LaZrZn2 (P4/mmm), (111) surface | ML-RPBE | adsorption energy of N by RPBE: -1.9 eV
(010) RhY6 surface (Pnma, orthorhombic) | ML-RPBE | adsorption energy of CH3 by RPBE: -0.1 eV
Y6AlTe5 (Pmm2), (100) surface | ML-r2SCAN meta-GGA | adsorption energy of F by r2SCAN: -2.6 eV
(001) YLa2CaSe4 surface (P4/m, tetragonal) | ML-RPBE | adsorption energy of N by RPBE: 0.3 eV
(10-10) RhZr2N surface (P63/mmc, hexagonal) | ML-RPBE | adsorption energy of CO by RPBE: -1.7 eV
(001) In5MoZr6 surface (P2/m, monoclinic) | ML-RPBE | adsorption energy of H by RPBE: -0.7 eV
(010) CuNiSi2 surface (Cmcm, orthorhombic) | an ML model of the study of adsorption in HSE06 (starting from r2SCAN's structures) | adsorption energy of CO by HSE06: -0.6 eV
(0001) Sn2GaV9 surface (P-3c1, trigonal) | ML-BEEF-vdW, on RPBE's structures | adsorption energy of CH3 by BEEF-vdW: -0.2 eV
(211) ZrHf2Ge2 surface (P4/mbm, tetragonal) | an ML model of the study of adsorption in HSE06 (starting from r2SCAN's structures) | adsorption energy of H by HSE06: -1.4 eV
(112) AuRbH3 surface (I4/mmm, tetragonal) | an ML model of the study of adsorption in HSE06 (starting from r2SCAN's structures) | adsorption energy of N by HSE06: 2.1 eV
(110) SnNaSb2 surface (I-42d, tetragonal) | an ML model of the study of adsorption in HSE06 (starting from r2SCAN's structures) | adsorption energy of O by HSE06: 0.6 eV
(103) Sc9Y3NO3 surface (P-1, triclinic) | ML-RPBE | adsorption energy of H by RPBE: -1.0 eV
SrAu2Al3 (C2/m), (10-1) surface | an ML model of the study of adsorption in HSE06 (starting from r2SCAN's structures) | adsorption energy of H by HSE06: -0.4 eV
TaAsO4 (R3), (2-1-13) surface | ML-r2SCAN meta-GGA | adsorption energy of H by r2SCAN: 0.5 eV
(0001) Zn3Au2 surface (P-3m1, trigonal) | ML-BEEF-vdW, on RPBE's structures | adsorption energy of CH3 by BEEF-vdW: 1.0 eV
(301) Cd9Au4 surface (I4/mmm, tetragonal) | ML-RPBE | adsorption energy of CO by RPBE: 0.0 eV
(101) SnSc2Se4 surface (Pnma, orthorhombic) | an ML model of the study of adsorption in HSE06 (starting from r2SCAN's structures) | adsorption energy of COOH by HSE06: -0.5 eV
(110) Cd23Gd6 surface (Fm-3m, cubic) | an ML model of the study of adsorption in HSE06+D4 (starting from r2SCAN's structures) | adsorption energy of H by HSE06+D4: -0.7 eV
(101) VNbSi surface (P4/nmm, tetragonal) | an ML model of the study of adsorption in HSE06 (starting from r2SCAN's structures) | adsorption energy of S by HSE06: -3.2 eV
(11-20) InRh3Sc2 surface (P-3m1, trigonal) | an ML model of the study of adsorption in HSE06 (starting from r2SCAN+rVV10's structures) | adsorption energy of CO by HSE06: -2.1 eV
(001) AlZn3Ni4 surface (P4/mmm, tetragonal) | ML-r2SCAN meta-GGA | adsorption energy of H2O by r2SCAN: -0.5 eV
(0001) Si4Pt3Se6S8 surface (P-3, trigonal) | ML-r2SCAN meta-GGA | adsorption energy of H by r2SCAN: 0.5 eV
(110) Ga2CoGe9Ru12 surface (P4/mmm, tetragonal) | ML-RPBE | adsorption energy of N by RPBE: 0.1 eV
Ag2AuAsTe4 (P2/m), (001) surface | an ML model of the study of adsorption in HSE06 (starting from r2SCAN's structures) | adsorption energy of H by HSE06: 0.3 eV
Cr3Ir3B4 (Amm2), (122) surface | an ML model of the study of adsorption in HSE06+D4 (starting from r2SCAN's structures) | adsorption energy of O by HSE06+D4: -1.1 eV
Hf3Zr2C5 (R-3m), (10-110) surface | ML-r2SCAN meta-GGA | adsorption energy of H by r2SCAN: -0.7 eV
KNaLiPS4 (I-4), (110) surface | ML-r2SCAN meta-GGA | adsorption energy of H by r2SCAN: 1.1 eV
(102) AlFeB2 surface (Pmc21, orthorhombic) | ML-RPBE | adsorption energy of OOH by RPBE: 2.4 eV
(100) Pd4H surface (Pm-3m, cubic) | an ML model of the study of adsorption in HSE06+D4 (starting from r2SCAN's structures) | adsorption energy of H by HSE06+D4: -0.8 eV
Sb8Se9 (R-3m), (0001) surface | an ML model of the study of adsorption in HSE06+D4 (starting from r2SCAN+rVV10's structures) | adsorption energy of CO by HSE06+D4: -0.1 eV
(10-10) GeMo2PRh2 surface (P-62m, hexagonal) | an ML model of the study of adsorption in HSE06 (starting from r2SCAN's structures) | adsorption energy of O by HSE06: -0.7 eV
(112) In3Sc surface (I4/mmm, tetragonal) | ML-r2SCAN meta-GGA | adsorption energy of CO by r2SCAN: -1.2 eV